At the ML-HSE level, Al on Si's site in CdSiAsP [I212121] (remark: further charges may be stable) shows a transition level below conduction band (0/-1) of 1.80 eV.
At the ML-r2SCAN with HSE06 band edges level, a vacancy on the barium sublattice in Cd4Ba2O7 [P2_1/c] (remark: further charges may be stable) shows a transition level below conduction band (0/-1) of 1.50 eV.
According to ML-r2SCAN with HSE06 band edges, a native tellurium interstitial in CsAlTe2 [I4/mcm] (remark: further charges may be stable) has a transition level below conduction band (0/-1) of 0.62 eV.
At the ML-HSE level, zinc on the indium site in ZnIn2O4 [Fd-3m] (remark: further charges may be stable) shows a transition level below conduction band (0/-1) of 1.92 eV.
At the ML-r2SCAN+rVV10 with HSE06 band edges level, a hydrogen interstitial in Mg2BrCl3 [R-3m] (remark: further charges may be stable) shows a transition level below conduction band (0/-1) of 2.80 eV.
At the ML-r2SCAN with HSE06 band edges level, an aluminum-on-silicon substitution in CdSiAs2 [I-42d] (remark: further charges may be stable) shows a transition level below conduction band (0/-1) of 1.41 eV.
At the ML-HSE level, a fluorine-on-oxygen substitution in ScOCl [Pmmn] (remark: further charges may be stable) shows a transition level below conduction band (0/-1) of 0.78 eV.
According to ML-r2SCAN with HSE06 band edges, a fluorine-on-oxygen substitution in Y2Mo3O12 [Pba2] (remark: further charges may be stable) has a transition level below conduction band (0/-1) of 0.06 eV.
According to ML-DD-RSH-CAM, a nitrogen-on-selenium substitution in Ag2CdSiSe4 [Pmn2_1] (remark: further charges may be stable) has a transition level below conduction band (0/-1) of 1.36 eV.
At the ML-HSE level, a niobium-on-scandium substitution in ScSbSe3 [P2_1/m] (remark: further charges may be stable) shows a transition level below conduction band (0/-1) of 0.33 eV.
At the ML-HSE level, a niobium-on-zirconium substitution in ZrS2 [Pca2_1] (remark: further charges may be stable) shows a transition level below conduction band (0/-1) of 0.37 eV.
According to ML-HSE, Au on Sc's site in ScWN3 [C2/c] (remark: further charges may be stable) has a transition level below conduction band (0/-1) of 1.58 eV.
According to ML-r2SCAN with HSE06 band edges, interstitial F in NaAuF4 [C2/c] (remark: further charges may be stable) has a transition level below conduction band (0/-1) of 2.15 eV.
According to ML-HSE, a neodymium-on-molybdenum substitution in MoO3 [P2_1/m] (remark: further charges may be stable; 4f levels left out) has a transition level below conduction band (0/-1) of 1.42 eV.
According to ML-HSE, a silicon-on-boron substitution in hexagonal Mg3BN3 (remark: further charges may be stable) has a transition level below conduction band (0/-1) of 1.08 eV.
At the ML-HSE level, a boron-on-carbon substitution in KNaC2 [Pnma] (remark: further charges may be stable) shows a transition level below conduction band (0/-1) of 1.31 eV.
According to ML-DD-RSH-CAM, a silicon-on-arsenic substitution in HgGa4As4Se [R3m] (remark: further charges may be stable) has a transition level below conduction band (0/-1) of 0.99 eV.
At the ML-HSE level, a nickel-on-vanadium substitution in V2Pd3Se8 [Pbam] (remark: further charges may be stable) shows a transition level below conduction band (0/-1) of 0.40 eV.
At the ML-r2SCAN+rVV10 with HSE06 band edges level, a nitrogen-on-tellurium substitution in HgBeTe2 [I-42d] (remark: further charges may be stable) shows a transition level below conduction band (0/-1) of 1.89 eV.
At the ML-r2SCAN with HSE06 band edges level, a lithium-on-strontium substitution in Sr2HfO4 [I4/mmm] (remark: further charges may be stable) shows a transition level below conduction band (0/-1) of 4.28 eV.
At the ML-r2SCAN with HSE06 band edges level, an iodine-on-sulfur substitution in Cu2S [P4_32_12] (remark: further charges may be stable) shows a transition level below conduction band (0/-1) of 0.01 eV.
According to ML-HSE, a gallium-on-germanium substitution in Cu2ZnGeS4 [Pmn2_1] (remark: further charges may be stable) has a transition level below conduction band (0/-1) of 1.70 eV.
At the ML-r2SCAN with HSE06 band edges level, tantalum on the gallium site in Ra2GaTaO6 [C2/m] (remark: further charges may be stable) shows a transition level below conduction band (0/-1) of 0.55 eV.
At the ML-HSE level, a vacancy on the tellurium sublattice in Mg3Te2Se [Cc] (remark: further charges may be stable) shows a transition level below conduction band (0/-1) of 0.28 eV.
At the ML-HSE level, a nitrogen-on-selenium substitution in Cu2ZnSnSeS3 [P1] (remark: further charges may be stable) shows a transition level below conduction band (0/-1) of 0.93 eV.
At the ML-r2SCAN with HSE06 band edges level, Mg on In's site in PrInO3 [Pnma] (remark: further charges may be stable; 4f levels left out) shows a transition level below conduction band (0/-1) of 3.63 eV.
According to ML-DD-RSH-CAM, a vanadium-on-gallium substitution in Ag2InGaTe4 [I-4] (remark: further charges may be stable) has a transition level below conduction band (0/-1) of 0.28 eV.
At the ML-r2SCAN with HSE06 band edges level, S on Zn's site in Zn3Te2S [P21] (remark: further charges may be stable) shows a transition level below conduction band (0/-1) of 1.16 eV.
According to ML-r2SCAN+rVV10 with HSE06 band edges, a native lead interstitial in molybdomenite (PbSeO3) (remark: further charges may be stable) has a transition level below conduction band (0/-1) of 1.08 eV.
According to ML-r2SCAN+rVV10 with HSE06 band edges, an indium-on-aluminum substitution in CdAlSbS [R3m] (remark: further charges may be stable) has a transition level below conduction band (0/-1) of 0.01 eV.
At the ML-HSE level, a titanium-on-hydrogen substitution in SrSb2H12 [P-1] (remark: further charges may be stable) shows a transition level below conduction band (0/-1) of 0.81 eV.
According to ML-r2SCAN with HSE06 band edges, a carbon-on-oxygen substitution in BaLu4O7 [Pmn2_1] (remark: further charges may be stable) has a transition level below conduction band (0/-1) of 2.32 eV.